Sc4Pt3In (Im-3m, #229)
functional: ML-DFT (r2SCAN)
enthalpy of formation: -1.08 eV/atom

Dy6TiGe16Ir9Au4 (Immm)
functional: ML-DFT (r2SCAN)
enthalpy of formation: -0.68 eV/atom

AgLa2O4 (Pmmn, #59)
functional: ML-r2SCAN+U
enthalpy of formation: -2.77 eV/atom

SrInPt2Al (Imm2, #44)
functional: ML-DFT (r2SCAN)
enthalpy of formation: -0.91 eV/atom